Formula  Method  Φ_Bn [eV]
MgGa₂O₄(001)/Pt(001) interface  ML-r2SCAN+rVV10 with HSE06 band edges  2.18